Task: estimate the ML-DFT-r2SCAN result for Ba2SO5 [Pnma, no. 62].
Answer: largest gap in the vibrational density of states (VDOS) 247 cm⁻¹

Q: What does ML-r²SCAN+rVV10 give for ordered Al2.5In2.5As3S3 [Pmm2, no. 25]?
A: The largest gap in the vibrational density of states (VDOS) is 43 cm⁻¹.

Q: What does ML-r²SCAN+U give for Y2InLaO6 [P21/c, no. 14]?
A: The largest gap in the vibrational density of states (VDOS) is 16 cm⁻¹.

Task: estimate the ML-DFT-r2SCAN result for GdPd2Zn2 [I4/mmm, no. 139].
Answer: largest gap in the vibrational density of states (VDOS) 6 cm⁻¹

Q: What does ML-DFT-r2SCAN give for Ca2Hf7O16 [P-4b2]?
A: The largest gap in the vibrational density of states (VDOS) is 15 cm⁻¹.

Q: What does ML-r²SCAN+rVV10 give for Cu3Te2Se [Cc, no. 9]?
A: The largest gap in the vibrational density of states (VDOS) is 19 cm⁻¹.

Q: What does ML-r²SCAN+U give for Cs3K3Ca2Ni4F18 [P4/mmm]?
A: The largest gap in the vibrational density of states (VDOS) is 12 cm⁻¹.

Q: What does ML-DFT-r2SCAN give for Ni2InNbO6 [P-62m, no. 189]?
A: The largest gap in the vibrational density of states (VDOS) is 23 cm⁻¹.

Q: What does ML-DFT-r2SCAN give for Mg4Mn4N5 [R-3m, no. 166]?
A: The largest gap in the vibrational density of states (VDOS) is 24 cm⁻¹.

Q: What does ML-DFT-r2SCAN give for Li6CaSnO7 [R3m, no. 160]?
A: The largest gap in the vibrational density of states (VDOS) is 20 cm⁻¹.

Q: What does ML-DFT-r2SCAN give for Mn2Co [Cmcm, no. 63]?
A: The largest gap in the vibrational density of states (VDOS) is 0 cm⁻¹.

Q: What does ML-DFT-r2SCAN give for Hf4Zr3Pd6O26 [P-31m]?
A: The largest gap in the vibrational density of states (VDOS) is 34 cm⁻¹.